stack with a mixed oxide of actinium (50%) and zirconium (50%) between amorphous SiO₂ and amorphous HfO₂; ML-r²SCAN (remark: a learned potential made the glass; this method failed a lab check; the HfO2 is largely crystalline); ΔVth -0.408 V
stack with a mixed oxide of boron (50%) and silver (50%) between amorphous SiO₂ and amorphous HfO₂; ML-r²SCAN (remark: a learned potential made the glass; this method failed a lab check; the HfO2 is largely crystalline); ΔVth -0.808 V
stack with a mixed oxide of phosphorus (75%) and molybdenum (25%) between amorphous SiO₂ and amorphous HfO₂; ML-r²SCAN (remark: a learned potential made the glass; this method failed a lab check; the HfO2 is largely crystalline); ΔVth -0.457 V
stack with a mixed oxide of germanium (50%) and yttrium (50%) between amorphous SiO₂ and amorphous HfO₂; ML-r²SCAN (remark: a learned potential made the glass; this method failed a lab check; the HfO2 is largely crystalline); ΔVth -0.190 V